Rough figures, taken from calculations and perturbed at random

approximate HSE06 run on beta-Si3N4, Mg on Si's site next to interstitial O (remark: Mg_Si–O_i(0) can rearrange into a lower defect; Mg_Si–O_i can rearrange into a lower defect) finished: (0/-1) level measured from the valence band maximum = 0.69 eV